Estimates, from a fitted model

Columns: ML-estimated Debye temperature Θ_D [kelvin]; ML-estimated polycrystalline bulk modulus [gigapascals]; ML-estimated isotropic shear modulus [GPa]; ML-estimated thermal conductivity k [W/(m K)]
AlS | 323 31.9 21.3 12
AuAlP2 | 291 99 40.3 7.3
CdRb2SiSe4 | 162 20.8 10.5 0.64
Hf1.96Sc0.04PdSn6 | 237 95 41.1 11
BaAg2O2 | 202 67 21.3 1.1
ZrN6 | 324 33.8 19.1 4.7
KPrCr3Pb3O14 | 259 49.8 21.2 1.2
Ni0.85V2Se2S2 | 319 87 42.2 2.7
SrGaPd | 215 59 23.0 25
YB2Pd5 | 310 166 56 32
Dy0.7Ti0.3 | 199 49.7 24.3 4.6
GeNi2 | 339 178 49.1 22
V4S10 | 326 40.8 24.9 3.5
NdSiOs | 272 92 54 12
Ga2Ni3S2 | 321 96 44.1 12
CeGaCo | 251 75 33.6 4.7
DyNiIn | 247 89 35.3 13
LuCd0.9Mg0.1Cu4 | 269 111 45.9 43
Cu1.728Na0.192O0.78N0.3 | 264 88 24.9 1.6
monoclinic Al2BiGaS6 [P21/m] | 268 37.6 22.5 1.1
hexagonal LaBrSi [P6/mmm] | 226 31.2 20.7 12
Cs4Te17Cd3Sn6 | 125 14.5 8.8 0.43
BaCuSb | 250 49.1 31.4 2.6
Ti5PdB2 | 517 164 98 19
Co0.4Fe1.6CrGe | 387 184 68 5.1
S0.98Se0.02 | 183 9.6 6.1 1.7
CaCdAs | 257 54 33.3 2.0
monoclinic As6S5 [C2/m] | 162 9.8 6.7 1.8
W2SeO7 | 278 57 30.7 2.5
SrSn0.9Mn0.1Ge [P6/mmm] | 213 44.0 23.2 5.2
LuCu4Al | 313 115 53 36
ZrRuGe | 402 188 99 15